tetragonal B2Mg2S5 [P41212] was studied in ML-r2SCAN shifted to the HSE06 gap, where its ideal solar cell efficiency for a 0.5 μm thick absorber with direct absorption only equals 0.1 %. triclinic C20H32Ag2Ti6O6P2 [P-1] was studied in ML-r2SCAN+rVV10 shifted to the HSE06 gap, where its V-number equals 16.0. Within ML-r2SCAN+rVV10, Sb2O2(SiO3) [Cm] is found to have a hole DOS mass mdh of 2.99 m₀. Within ML-DFT (r2SCAN), YRh2 [Fd-3m] is found to have a colour parameter L* of 84.5. the Ga2AsSb(001)/Zr2Rh interface was studied in ML-r2SCAN with HSE06 band edges (remark: this method failed a lab check), where its Schottky barrier Φp equals 0.39 eV. Rb2MgBr2Cl2 [I4/mmm] was studied in ML-r2SCAN+rVV10 shifted to the HSE06 gap, where its birefringence Δn at long wavelengths equals 0.0133. Within ML-DFT (r2SCAN), orthorhombic Ga5PdSr2 [Cmcm] is found to have a R at λ = 450 nm of 56.8 %. tetragonal Hf2Pt9Sc [P4/mmm] was studied in ML-DFT (r2SCAN), where its mean interband ε″ (800–2500 nm) equals 13.5. cubic AlAu2Hf3 [Fd-3m] was studied in ML-DFT (r2SCAN), where its cohesive energy Ec equals 5.45 eV per atom. orthorhombic Au3LaSr [Cmcm] was studied in ML-DFT (r2SCAN), where its width of the hyperbolic region equals 0.000 eV. monoclinic SiTiZr [P21/m] was studied in ML-DFT (r2SCAN), where its T_vis of a 10 nm film equals 23.4 %. tetragonal CrNbO6Zr [P42nm] was studied in ML-r2SCAN+U and HSE06, where its vibrational part of the static dielectric constant equals 32.3. monoclinic CrF6Ge2 [C2/c] was studied in ML-r2SCAN+U+rVV10 and HSE06, where its intensity of the strongest infrared line equals 593 km/mol. cubic Co5MgS8 [F-43m] was studied in ML-revTPSS, where its μ0M equals 0.060 T. tetragonal Cl2F5Hg2Rb3 [I4/mmm] was studied in ML-r2SCAN+rVV10, where its hole effective mass mh* in the (001) plane equals 1.37 m₀. Within ML-r2SCAN+rVV10, orthorhombic Cl6Cu3I2K5 [Cmcm] is found to have an effective hole mass along the crystallographic c axis of 7.1 m₀. Within ML-DFT (r2SCAN), hexagonal Al3Hf3Zr2 [P63/mcm] is found to have an RMS Fermi velocity of 2.30 ×10⁵ m/s. monoclinic BeMg7N16Nb4Sc4 [P2/m] was studied in ML-hybrid DFT (HSE06), where its estimated minimum vertical band gap in the presence of SOC equals 1.45 eV. Na4PbSi2Se6 [C2] was studied in ML-r2SCAN shifted to the HSE06 gap with spin–orbit coupling, where its birefringence at 589 nm equals 0.215. hexagonal MgSe [P63/mmc] was studied in ML-DFT (r2SCAN), where its 11 component of the elastic stiffness tensor in Voigt notation equals 115 GPa. Within ML-DFT (r2SCAN), tetragonal Al4BaCaMg4 [I4/mmm] is found to have a Re(ε) at 633 nm of -9.2. Zr8AgSn3Ru4 [Fmmm] was studied in ML-DFT (r2SCAN), where its opaque-surface solar absorptance α_sol equals 44.2 %. tetragonal CaOs2P2 [I4/mmm] was studied in ML-DFT (r2SCAN), where its ε2^inter(1.25 eV) equals 13.9. Within ML-DFT (r2SCAN), monoclinic Ga2I3Li3O20Sr6 [Cc] is found to have an energy of the next conduction band above the lowest one of 0.44 eV. orthorhombic AgCo2Ga12MgSc6 [Amm2] was studied in ML-DFT (r2SCAN), where its degree of transport spin polarisation equals 3 %. Nb3Cr2Ni3W4O24 [I41md] was studied in ML-r2SCAN+U, where its formation enthalpy with spin-orbit coupling equals -2.26 eV per atom. Within ML-DFT (r2SCAN), orthorhombic Au2Ca8Rh3 [Cmmm] is found to have a K/G of 2.33. Within ML-DFT (r2SCAN), the neutral point defect Va_Se in orthorhombic As3Ga4Se [Cmmm] is found to have a change in total cell magnetization due to one vacancy of 0.002 μB. WSe3O [P1] was studied in ML-r2SCAN+rVV10 and r2SCAN, where its intensity of the strongest infrared line equals 453 km/mol. monoclinic FeMo3V6 [P21/m] was studied in ML-DFT (r2SCAN), where its net magnetization equals 0.001 μB/atom. Within ML-DFT (r2SCAN), Sc2Te3Pd5S5 [Cm] is found to have a θD of 218 K. Within ML-DFT (r2SCAN), Ca2B6O11 [P4bm] is found to have a 12 component of the elastic stiffness tensor in Voigt notation of 74 GPa.